Properties predicted by machine learning for materials that may not exist (not simulated directly):

ZrHfSeN2 in #194
functional: ML-r2SCAN
static dielectric constant: 24

GaIn3Rb3KS8 in #15
functional: ML-r²SCAN+rVV10
hole mass: 4 m_e